ML estimates for possibly hypothetical materials (not calculations):

trigonal MgI2 (0001) on top of rhombohedral TlBiTe2 (0001) was studied in ML-r2SCAN+rVV10 (remark: this method failed a lab check), where its work of separation equals 0.2 J/m².
Vacancy-mediated titanium self-diffusion in triclinic Mn4 Ti11 [P-1] (path: the easiest) was studied in ML-r2SCAN on a learned potential's paths, where its migration barrier equals 0.7 eV.
monoclinic Mg2 Mo1 Ni1 O6 [P2_1/m] was studied in ML-r2SCAN+U, where its shear modulus equals 77 GPa.
non-crystalline In-Zr-Ga-O (cation ratio In:Zr:Ga = 80:11:9) was studied in ML-r2SCAN+rVV10 (remark: a learned potential made the glass), where its density equals 6.6 g/cm³.
Within ML-DFT-r2SCAN, orthorhombic BaZnF4 (barium zinc fluoride) [Pnma] (remark: without LO-TO splitting) is found to have a highest zone-center phonon frequency of 502 cm-1.
monoclinic Ga26 N21 O3 [Pm] was studied in ML-DFT-r2SCAN, where its shear modulus equals 90 GPa.
rhombohedral O12 Pb1 Rb2 Sb2 Sr4 [R-3c] was studied in ML-r2SCAN, quasi-harmonic to first order, where its mean linear thermal expansion at 300 K by r2SCAN equals 12 10⁻⁶/K.
trigonal C7 Ga2 Ta5 Ti4 [P-3] was studied in ML-DFT-r2SCAN, where its shear modulus equals 153 GPa.
Within an ML model of a dielectric-dependent hybrid + SOC, K0.5Ag0.5TaO3/BaSn0.5Ge0.5O3 on LaAlO3(001) (remark: this method failed a lab check) is found to have an electron barrier from the first layer into the second of -1.4 eV.
Within ML-DFT-HSE06, rhombohedral B1 Cl20 Rb3 Zr7 [R-3c] is found to have a predicted band gap of 1.9 eV.
Within ML-r2SCAN+D3, amorphous As11Ga11Te78 (remark: a learned potential made the glass) is found to have a predicted gap without tail states of 0.9 eV.
Within ML-DFT-HSE06, tetragonal Mg1 Pt2 Si2 [I4/mmm] is found to have a predicted band gap of 0.0 eV.